Surrogate-model predictions

ML-r²SCAN+rVV10 gives P-3m1 SrMg2Sb2(10-11) on P42/mnm SnO2(101) an ideal work of separation (W_sep) of 1.42 J/m².